Learned estimates of DFT results for known or invented materials (not simulated directly).

At the ML-RPBE level, a (0001) slab of hexagonal Cr$_2$(CN$_2$)S (#187) shows an adsorption energy of atomic sulfur at the GGA-RPBE level of 0.76 eV.

According to ML-DFT-r2SCAN, LaCeSnIrRu (Cmmm) has a ħω_p of 2.36 eV.

According to ML-DFT-HSE06, a (0001) slab of rhombohedral Ga$_3$AsSe$_3$ (#160) (from the bulk band edges) has an IP of 5.88 eV.

According to ML-r2SCAN+rVV10, a (21$\bar{3}$0) slab of hexagonal Tl$_2$YCuSe$_3$ (#194) has a surface formation energy of 0.53 J/m².

At the ML-r2SCAN+rVV10 level, CoGa$_3$(001) (P4$_2$/mnm)/MgAl$_2$C$_2$(10$\bar{1}$1) (P$\bar{3}$m1) (remark: this method failed a lab check) shows a work of separation per unit area of 1.71 J/m².

At the ML-DFT-HSE06 level, H at an interstitial site in monoclinic CuNb$_3$O$_8$ (#14) (remark: further charges may be stable) shows a (+1/0) charge transition level above the VBM of 1.29 eV.

At the ML-r2SCAN with hybrid band edges level, a-Ge$_{0.6}$Al$_{0.4}$O$_{1.8}$ on SiGe (remark: a learned potential made the glass; this method failed a lab check) shows a CBO (Ge$_{0.6}$Al$_{0.4}$O$_{1.8}$ relative to SiGe) of 1.08 eV.

At the ML-r2SCAN+rVV10 with HSE06 band edges level, P-6m2 WN(10-10) on F-43m AlAs(110) (remark: this method failed a lab check) shows an electron barrier height of 0.90 eV.